ML-r²SCAN+U shifted to the HSE06 gap predicts that CaV2O(NdO4)2 (Pnma) (remark: 4f levels left out) has a predicted onset above band gap of 0.12 eV.